# Estimates from a network trained on simulations for possibly hypothetical materials

crystal, method, remark, barrier height ΦBn [eV]
Tl(10-10)/monolayer SnSe contact, ML-r²SCAN+rVV10 with HSE06 band edges, this method failed a lab check, 0.50
Cd(10-10)/monolayer ZrS3 contact, ML-r²SCAN+rVV10 with HSE06 band edges, this method failed a lab check, 0.05
Ti2CCl2/monolayer MoS2 contact, ML-r²SCAN+rVV10 with HSE06 band edges, this method failed a lab check, 0.56
monolayer PtTe2 on TiTe2, ML-r²SCAN+rVV10 with HSE06 band edges, this method failed a lab check, 0.84
monolayer arsenene on Ru(10-10), ML-r²SCAN+rVV10 with HSE06 band edges, this method failed a lab check, 0.96
Pd(111)/monolayer WSSe (S side down) contact, ML-r²SCAN+rVV10 with HSE06 band edges, this method failed a lab check, 0.90
monolayer WSe2 on Ti2CCl2, ML-r²SCAN+rVV10 with HSE06 band edges, this method failed a lab check, 1.25
RhTe2/monolayer WSSe (S side down) contact, ML-r²SCAN+rVV10 with HSE06 band edges, this method failed a lab check, 0.88
monolayer TiS3 on NbN(100), ML-r²SCAN+rVV10 with HSE06 band edges, this method failed a lab check, 0.08
Ir(111)/monolayer α-In2Se3 (octahedral In down) contact, ML-r²SCAN+rVV10 with HSE06 band edges, this method failed a lab check, -0.28
1T-TaS2/monolayer WSi2N4 contact, ML-r²SCAN+rVV10 with HSE06 band edges, this method failed a lab check, 2.18
IrO2(110)/monolayer SnO contact, ML-r²SCAN+rVV10 with HSE06 band edges, this method failed a lab check, 2.24
Au(111)/monolayer SnSe contact, ML-r²SCAN+rVV10 with HSE06 band edges, this method failed a lab check, 1.02
Re(0001)/monolayer arsenene contact, ML-r²SCAN+rVV10 with HSE06 band edges, this method failed a lab check, 0.72
Ni(111)/monolayer α-In2Se3 (tetrahedral In down) contact, ML-r²SCAN+rVV10 with HSE06 band edges, this method failed a lab check, 0.25
monolayer WSSe (S side down) on Ru(0001), ML-r²SCAN+rVV10 with HSE06 band edges, this method failed a lab check, 0.66
IrO2(110)/monolayer MoTe2 contact, ML-r²SCAN+rVV10 with HSE06 band edges, this method failed a lab check, 1.27
MoSi2(110)/monolayer GeS contact, ML-r²SCAN+rVV10 with HSE06 band edges, this method failed a lab check, 0.89
ZrSiTe/monolayer PdSe2 contact, ML-r²SCAN+rVV10 with HSE06 band edges, this method failed a lab check, 1.24
Cu(100)/monolayer SnS contact, ML-r²SCAN+rVV10 with HSE06 band edges, this method failed a lab check, 0.76
Tl(0001)/monolayer PtSe2 contact, ML-r²SCAN+rVV10 with HSE06 band edges, this method failed a lab check, 0.59
monolayer SnO on Mo(110), ML-r²SCAN+rVV10 with HSE06 band edges, this method failed a lab check, 1.77
Pd(100)/monolayer InSe contact, ML-r²SCAN+rVV10 with HSE06 band edges, this method failed a lab check, 0.65
Ta(111)/monolayer ZrS2 contact, ML-r²SCAN+rVV10 with HSE06 band edges, this method failed a lab check, 0.61